Surrogate-model predictions

ML-estimated r2SCAN+rVV10 predicts that Pb(110) on top of Au(111) has a work of separation per unit area of 1.59 J m⁻².
ML-estimated r2SCAN+rVV10 predicts that hexagonal La(0001) on top of CaB₂O₄(001) (remark: this method failed a lab check: work of separation) has a work of separation per unit area of 0.71 J m⁻².
ML-estimated r2SCAN+rVV10 gives ScTe(10-10) on top of TlBiS₂(0001) (remark: this method failed a lab check: work of separation) a work of separation per unit area of 0.41 J m⁻².
ML-estimated r2SCAN+rVV10 gives P4mm BaTiO3(110) on P-4m2 AlGaAs2(100) [zincblende (110)] a work of separation per unit area of 1.7 J m⁻².
ML-estimated r2SCAN+rVV10 gives P-31c Ti3O(0001) on P63/mmc LiO(0001) (remark: this method failed a lab check: work of separation) a work of separation per unit area of 11.94 J m⁻².
ML-estimated r2SCAN+rVV10 predicts that CoSi₂(111) on top of TmOI(001) (remark: this method failed a lab check: work of separation) has a work of separation per unit area of 0.25 J m⁻².
ML-estimated r2SCAN+rVV10 gives Ti₃SiC₂(10-12) on top of Ti₃AlC(100) a work of separation per unit area of 3.83 J m⁻².
ML-estimated r2SCAN+rVV10 gives bcc W(110) on top of NiSi₂(110) a work of separation per unit area of 4.38 J m⁻².
ML-estimated r2SCAN+rVV10 predicts that Ti₅Se₄(110) on top of Ir(110) has a work of separation per unit area of 2.82 J m⁻².
ML-estimated r2SCAN+rVV10 gives MgCu₂(100) on top of Au(100) a work of separation per unit area of 2.9 J m⁻².
ML-estimated r2SCAN+rVV10 predicts that P4/nmm BaHCl(001) on F-43m TiPtGe(100) has a work of separation per unit area of 0.92 J m⁻².
ML-estimated r2SCAN+rVV10 gives Pnma BaCeO3(001) on P42/nmc HfO2(100) a work of separation per unit area of 2.36 J m⁻².
ML-estimated r2SCAN+rVV10 predicts that V₃Ge(100) on top of Nb₂Se₃(10-1) has a work of separation per unit area of 1.97 J m⁻².
ML-estimated r2SCAN+rVV10 gives the baddeleyite-type HfO₂(111)/V(110) interface (remark: this method failed a lab check: a work of adhesion's change between two substrates) an interface separation energy of 2.44 J m⁻².
ML-estimated r2SCAN+rVV10 gives Th(111) on top of Sr₂PdO₃(001) (remark: this method failed a lab check: work of separation) a work of separation per unit area of 1.55 J m⁻².
ML-estimated r2SCAN+rVV10 gives Ta₆S(10-1) on top of PdAs₂(110) a work of separation per unit area of 2.92 J m⁻².